Surrogate-model predictions

1. orthorhombic PtGe(001)/orthorhombic Y₄C₅(100): surrogate r2SCAN+rVV10 work per unit area to separate the interface into two free surfaces 2.29 J/m2
2. β-Ta₂N(0001)/CsCl-type NdZn(110): surrogate r2SCAN+rVV10 work per unit area to separate the interface into two free surfaces 3.39 J/m2